Estimated by a model fitted to DFT

{"formula": "beta-gallia", "sg": "C2/m", "case": "magnesium–calcium defect pair (MgGa–CaGa)", "xc": "surrogate HSE06", "binding energy of the complex (> 0 is attractive) for Ca_Ga⁻ + Mg_Ga⁻ ⇌ (Ca_Ga-Mg_Ga)²⁻ [eV]": -0.47}
{"formula": "wurtzite gallium(III) nitride", "case": "yttrium–beryllium defect pair (YGa–BeGa)", "xc": "estimated HSE06", "binding energy of the complex (> 0 is attractive) for Fermi energy at the valence band edge [eV]": 0.36}
{"formula": "α-quartz GeO2", "sg": "P3121", "case": "Al on Ge's site next to Mg on Ge's site", "xc": "ML-HSE06", "binding energy of the complex (> 0 is attractive) for Fermi energy at mid-gap [eV]": 0.48}
{"formula": "α-aluminium oxide", "sg": "R-3c", "case": "lithium–boron defect pair (LiAl–BAl)", "xc": "estimated HSE06", "binding energy of the complex (> 0 is attractive) for B_Al⁺ + Li_Al⁰ ⇌ (B_Al-Li_Al)⁺ [eV]": 1.11}
{"formula": "monoclinic HfO2", "sg": "P21/c", "case": "As on O's site next to Lu on Hf's site", "xc": "estimated HSE06", "binding energy of the complex (> 0 is attractive) for neutral defects [eV]": 2.41}
{"formula": "diamond cubic Si", "sg": "Fd-3m", "case": "C on Si's site next to Mg on Si's site", "xc": "estimated HSE06", "binding energy of the complex (> 0 is attractive) for C_Si⁰ + Mg_Si⁰ ⇌ (C_Si-Mg_Si)⁰ [eV]": 1.08}
{"formula": "Si2N2O", "sg": "Cmc21", "case": "Cl on N's site next to interstitial vanadium (V, which isn't a vacancy)", "xc": "surrogate HSE06", "binding energy of the complex (> 0 is attractive) for Cl_N²⁺ + vanadium_i⁺ ⇌ (Cl_N-vanadium_i)³⁺ [eV]": -1.21}
{"formula": "tetragonal SrTiO3", "sg": "I4/mcm", "case": "B on Sr's site next to Mg on Ti's site", "xc": "surrogate HSE06", "binding energy of the complex (> 0 is attractive) for B_Sr⁺ + Mg_Ti⁰ ⇌ (B_Sr-Mg_Ti)⁺ [eV]": 0.7}
{"formula": "diamond (carbon)", "case": "titanium–silicon defect pair (TiC–SiC)", "xc": "ML-estimated HSE06", "binding energy of the complex (> 0 is attractive) for Si_C⁰ + Ti_C⁰ ⇌ (Si_C-Ti_C)⁰ [eV]": -2.06}
{"formula": "wurtzite AlN", "sg": "P63mc", "case": "Cl on N's site next to Se on N's site", "xc": "ML-estimated HSE06", "binding energy of the complex (> 0 is attractive) for Cl_N⁺ + Se_N⁺ ⇌ (Cl_N-Se_N)²⁺ [eV]": -0.3}
{"formula": "alpha-quartz SiO2", "sg": "P3221", "case": "S on O's site next to Zn on Si's site", "xc": "ML-estimated HSE06", "binding energy of the complex (> 0 is attractive) for S_O²⁺ + Zn_Si⁺ ⇌ (S_O-Zn_Si)³⁺ [eV]": 6.44}
{"formula": "wurtzite zinc(II) oxide", "sg": "P6_3mc", "case": "tin–sulfur defect pair (SnZn–SO)", "xc": "ML-estimated HSE06", "binding energy of the complex (> 0 is attractive) for neutral defects [eV]": -0.01}
{"formula": "2H-MoS2", "sg": "P63/mmc", "case": "Hf on Mo's site next to Si on Mo's site", "xc": "ML-HSE06", "binding energy of the complex (> 0 is attractive) for Fermi energy at the valence band edge [eV]": 0.37}
{"formula": "hexagonal La2O3", "sg": "P-3m1", "case": "Cl on O's site next to Zn on La's site", "xc": "estimated HSE06", "binding energy of the complex (> 0 is attractive) for Cl_O³⁺ + Zn_La⁺ ⇌ (Cl_O-Zn_La)⁴⁺ [eV]": 1.25}
{"formula": "zinc-blende gallium(III) arsenide", "sg": "F-43m", "case": "lithium–lanthanum defect pair (Li_i–La_Ga)", "xc": "surrogate HSE06", "binding energy of the complex (> 0 is attractive) for neutral defects [eV]": 0.16}
{"formula": "rutile TiO2", "sg": "P42/mnm", "case": "Mg on Ti's site next to Na on Ti's site", "xc": "surrogate HSE06", "binding energy of the complex (> 0 is attractive) for Mg_Ti²⁻ + Na_Ti⁻ ⇌ (Mg_Ti-Na_Ti)³⁻ [eV]": 0.12}